Within ML-r2SCAN+rVV10, AuCd3P2Te2 (P-4m2) is found to have a bulk elastic modulus of 59 GPa.
A substitutional Mg impurity at the Ga site (Mg_Ga) in Ga2SrO4 (P21/c, No. 14) (optimal growth conditions for forming the defect) was studied in ML-r2SCAN with HSE06 band edges (remark: further charges may be stable), where its formation energy with the Fermi level at midgap equals 1.11 eV.
Y2B7As7Se3 (Ccce, No. 68) was studied in ML-r2SCAN, where its electronic contribution to the dielectric constant equals 10.4.
Within ML-HSE06, Os3Ga2In5 (I-43m) is found to have a predicted electronic band gap of 0.60 eV.
Within ML-r2SCAN+rVV10 with HSE06 band edges, Fm-3m MgS(100) on P63/mmc CuScO2(11-20) is found to have a valence band offset ΔE_v (positive if lower in CuScO2) of -0.06 eV.
Within ML-r2SCAN, a dilute Sb solute in Al (Fm-3m) is found to have an impurity solution energy relative to its pure element of 1.37 eV.
MgZrTe2IBr (P63/mmc) was studied in ML-r2SCAN+rVV10, where its formation enthalpy equals -1.18 eV per atom.
Within ML-LDA, Sc6In2Zn (I4/mmm) is found to have a predicted electronic band gap of 0.00 eV.
Ti and Re on each other's sites in ReTiSi (P-62m, No. 189) (charge: 0) was studied in ML-r2SCAN, where its defect formation energy E_form of a closely spaced antisite pair equals 2.06 eV.
Within ML-r2SCAN, a dilute Si solute in Ta (Im-3m, No. 229) is found to have an impurity solution energy relative to its pure element of -0.68 eV.
Within ML-r2SCAN+rVV10, I4/mmm WSi2(001) on Fd-3m Ge(100), fit 2 (remark: this method failed a lab check) is found to have a work of separation (WoS) of 2.17 J/m2.
Within ML-r2SCAN, the a-SiO2/a-HfO2 interface with V–Ra oxide interlayer (cation ratio 75:25) (remark: a learned potential made the glass; this method failed a lab check; the HfO2 is largely crystalline) is found to have a gate threshold voltage shift of -0.601 V.